Surrogate-model predictions

formula; space group; case; functional; result
ordered Hf0.5Zr0.5O2; Pc; selenium substitutional on oxygen adjacent to a fluorine substitutional on oxygen, an ordered alloy; ML-predicted DFT-HSE06; binding energy E_b ((F_O-Se_O)^{5+} formed from F_O^{+} + Se_O^{4+}, isolated defects minus complex) -0.36 eV
diamond cubic elemental silicon; -; copper interstitial adjacent to a carbon interstitial; estimated DFT-HSE06; binding energy E_b (E_F at the CBM, isolated defects minus complex) 1.61 eV
theta-aluminum(III) oxide; -; sodium interstitial adjacent to a silicon substitutional on oxygen; estimated DFT-HSE06; binding energy E_b ((Si_O-Na_i)^{0} formed from Si_O^{-} + Na_i^{+}, isolated defects minus complex) 1.04 eV
zinc-blende gallium monoarsenide; -; potassium interstitial adjacent to a hydrogen interstitial; ML-estimated DFT-HSE06; binding energy E_b (E_F at the VBM, isolated defects minus complex) -0.13 eV
baddeleyite (zirconium(IV) oxide); -; strontium substitutional on zirconium adjacent to a carbon substitutional on zirconium; ML-DFT-HSE06; binding energy E_b (Fermi level at the host's own trapped hole's level, isolated defects minus complex) 0.87 eV
rutile SnO2; P42/mnm; Ca on Sn's site next to interstitial vanadium (V, which isn't a vacancy); ML-estimated DFT-HSE06; binding energy E_b (neutral defects, isolated defects minus complex) 5.67 eV
β-trisilicon tetranitride; -; scandium substitutional on silicon adjacent to an indium substitutional on silicon; ML-predicted DFT-HSE06; binding energy E_b ((In_Si-Sc_Si)^{2-} formed from In_Si^{-} + Sc_Si^{-}, isolated defects minus complex) -0.73 eV
3C-carborundum; F-43m; beryllium interstitial adjacent to a vanadium substitutional on carbon; surrogate DFT-HSE06; binding energy E_b ((vanadium_C-Be_i)^{2+} formed from vanadium_C^{0} + Be_i^{2+}, isolated defects minus complex) 0.92 eV
wurtzite AlN; P63mc; B on Al's site next to interstitial Mn; ML-estimated DFT-HSE06; binding energy E_b ((B_Al-Mn_i)^{2+} formed from B_Al^{0} + Mn_i^{2+}, isolated defects minus complex) 1.31 eV
monoclinic hafnium(IV) oxide; P21/c; nickel substitutional on hafnium adjacent to an indium substitutional on hafnium; ML-predicted DFT-HSE06; binding energy E_b (neutral defects, isolated defects minus complex) 0.66 eV
rutile germanium(IV) oxide; -; yttrium substitutional on germanium adjacent to a tin substitutional on germanium; ML-predicted DFT-HSE06; binding energy E_b ((Sn_Ge-Y_Ge)^{0} formed from Sn_Ge^{0} + Y_Ge^{0}, isolated defects minus complex) 0.03 eV
zinc-blende SiGe; F-43m; B on Si's site next to O on Si's site, an ordered alloy; surrogate DFT-HSE06; binding energy E_b ((B_Si-O_Si)^{-} formed from B_Si^{-} + O_Si^{0}, isolated defects minus complex) 0.17 eV
indium gallium zinc oxide; P2/m; tantalum substitutional on gallium adjacent to an antimony substitutional on zinc, an ordered alloy; ML-estimated DFT-HSE06; binding energy E_b ((Sb_Zn-Ta_Ga)^{+} formed from Sb_Zn^{+} + Ta_Ga^{2+} + 2 e⁻, isolated defects minus complex) -0.24 eV
2H-WSe2; P63/mmc; Cu on W's site next to S on Se's site; ML-predicted DFT-HSE06; binding energy E_b (neutral defects, isolated defects minus complex) 0.24 eV
molybdenite (moly disulfide); P63/mmc; molybdenum vacancy adjacent to a strontium substitutional on molybdenum; ML-predicted DFT-HSE06; binding energy E_b (neutral defects, isolated defects minus complex) 2.71 eV
disilicon dinitride oxide; Cmc21; niobium substitutional on silicon adjacent to a chlorine substitutional on oxygen; ML-estimated DFT-HSE06; binding energy E_b (E_F at the VBM, isolated defects minus complex) -0.35 eV
bixbyite diindium trioxide; -; molybdenum substitutional on indium adjacent to antisite indium on the oxygen sublattice; surrogate DFT-HSE06; binding energy E_b ((In_O-Mo_In)^{2+} formed from In_O^{0} + Mo_In^{2+}, isolated defects minus complex) 2.1 eV
cubic scandium sesquioxide; -; sulfur substitutional on oxygen adjacent to a niobium substitutional on scandium; ML-estimated DFT-HSE06; binding energy E_b ((Nb_Sc-S_O)^{+} formed from Nb_Sc^{+} + S_O^{0}, isolated defects minus complex) 0.46 eV
rock-salt magnesium monoxide; -; phosphorus substitutional on oxygen adjacent to a hafnium substitutional on magnesium; estimated DFT-HSE06; binding energy E_b (E_F at midgap, isolated defects minus complex) 1.61 eV
h-boron nitride; -; lithium interstitial adjacent to a silicon substitutional on nitrogen; ML-estimated DFT-HSE06; binding energy E_b ((Si_N-Li_i)^{0} formed from Si_N^{-} + Li_i^{+}, isolated defects minus complex) 1.99 eV
wurtzite gallium mononitride; P63mc; tungsten substitutional on gallium adjacent to a magnesium substitutional on gallium; ML-estimated DFT-HSE06; binding energy E_b ((Mg_Ga-W_Ga)^{2+} formed from Mg_Ga^{-} + W_Ga^{3+}, isolated defects minus complex) 1.36 eV
beta-Ga2O3; C2/m; Na on Ga's site next to Sr on Ga's site; ML-predicted DFT-HSE06; binding energy E_b ((Na_Ga-Sr_Ga)^{0} formed from Na_Ga^{0} + Sr_Ga^{0}, isolated defects minus complex) 1.19 eV
rhombohedral lanthanum aluminium oxide; -; germanium substitutional on aluminum adjacent to a calcium substitutional on lanthanum; ML-estimated DFT-HSE06; binding energy E_b (E_F at midgap, isolated defects minus complex) 0.16 eV
diamond (carbon); -; vanadium interstitial adjacent to a hydrogen interstitial; ML-DFT-HSE06; binding energy E_b (neutral defects, isolated defects minus complex) 3.4 eV
bixbyite yttrium sesquioxide; -; oxygen self-interstitial adjacent to a beryllium interstitial; ML-predicted DFT-HSE06; binding energy E_b (E_F at the CBM, isolated defects minus complex) 0.13 eV
rutile TiO2; P42/mnm; K on Ti's site next to Sb on Ti's site; estimated DFT-HSE06; binding energy E_b (neutral defects, isolated defects minus complex) 2.62 eV